{"compound": "film of arsenic triselenide (010) [P2_1/c] on ZrPtGe(001) [Pnma]", "method": "ML-r²SCAN+rVV10", "remark": "this method failed a lab check", "work of separation [J/m²]": 1.56}
{"compound": "SrAl4Ga8Ag5Ir", "space_group": "I4/mmm", "method": "ML-r²SCAN", "plasma frequency [eV]": 4.59}
{"compound": "Mg12As3N5", "space_group": "Ia-3d", "method": "ML-r²SCAN+rVV10", "hole mass [m_e]": 0.95}
{"compound": "β-Ga2O3/β-AlGaO3 interface on a (001) β-Al1.25Ga0.75O3 substrate", "method": "an ML model of a dielectric-dependent hybrid + spin-orbit coupling", "remark": "this method failed a lab check", "electron barrier from the first layer into the second [eV]": 1.03}
{"compound": "amorphous Ge7Te71S22", "method": "ML-r²SCAN+rVV10", "remark": "a learned potential made the glass", "density [g/cm³]": 5.05}
{"compound": "Sc7AlCo32Ag8", "space_group": "C2", "method": "ML-PBEsol", "shear modulus [GPa]": 54}
{"compound": "GaAsSb (Sb fraction 0.875)/In0.9375Al0.0625As0.9375P0.0625 interface on a (001) AlAs substrate", "method": "ML-HSE06 + spin-orbit coupling", "remark": "this method failed a lab check", "hole barrier from the first layer into the second [eV]": 0.76}
{"compound": "Cs5NaIn2NHS5", "space_group": "P1", "method": "ML-r²SCAN", "bulk modulus [GPa]": 16.5}
{"compound": "KLaSi", "space_group": "P2_1/m", "method": "ML-r²SCAN", "formation energy [eV per atom]": -0.37}
{"compound": "Ca3Co6Sn3AsP2", "space_group": "P2_1/m", "method": "ML-r²SCAN", "formation energy [eV per atom]": -0.48}
{"compound": "ZrPaN2", "space_group": "P4/mmm", "method": "ML-LDA", "formation energy [eV per atom]": -1.97}
{"compound": "Nb8GeBi2", "space_group": "C2/m", "method": "ML-r²SCAN", "predicted band gap [eV]": 0.00}
{"compound": "AuBi2CuSe4", "space_group": "Cmc2_1", "system": "(131)-oriented surface", "method": "ML-r²SCAN+rVV10", "surface energy [J/m²]": 0.47}
{"compound": "La4SnSe2S", "space_group": "Imma", "method": "ML-r²SCAN+rVV10", "plasma frequency [eV]": 3.05}
{"compound": "In0.1875Al0.8125N/In0.25Al0.75N on Al0.625Ga0.375N(0001)", "method": "ML-HSE06 + spin-orbit coupling", "remark": "this method failed a lab check", "electron barrier from the first layer into the second [eV]": -0.27}
{"compound": "Li2Mg2W2O9", "space_group": "P3c1", "method": "ML-r²SCAN", "formation energy [eV per atom]": -2.55}
{"compound": "Yb3Si5/beryllium telluride (001) interface", "method": "ML-r²SCAN", "interface energy [J/m²]": 0.03}
{"compound": "YNi3Al9", "space_group": "R32", "system": "(10-10)-oriented surface", "method": "ML-r²SCAN", "work function [eV]": 4.19}
{"compound": "Mg3Te2Se", "space_group": "Cc", "system": "manganese incorporated on the magnesium sublattice, in the growth environment that most promotes this defect", "method": "ML-r²SCAN+rVV10 with HSE06 band edges", "remark": "further charges may be stable", "formation energy with Fermi level in mid gap [eV]": 0.02}
{"compound": "melt-quenched amorphous Te-As-Sb-Sr (30 at.% As, 19 at.% Sb and 14 at.% Sr, balance Te)", "method": "ML-r²SCAN with HSE06's shift", "remark": "a learned potential made the glass; this method failed a lab check", "predicted Tauc gap [eV]": 0.85}
{"compound": "Ti3NiO6", "space_group": "R3", "method": "ML-r²SCAN", "predicted band gap [eV]": 0.12}
{"compound": "AlGaN (Al fraction 0.6875)/Mg0.375Cd0.1875Zn0.4375O interface on a (0001) GaN substrate", "method": "ML-HSE06 + spin-orbit coupling", "remark": "this method failed a lab check", "hole barrier from the first layer into the second [eV]": -0.19}
{"compound": "1L-SnS in contact with hafnium(0001)", "method": "ML-r²SCAN+rVV10", "unrelaxed work of separation [J/m²]": 4.50}
{"compound": "Ti2MnFe3Si2", "space_group": "R3m", "method": "ML-r²SCAN", "bulk modulus [GPa]": 230}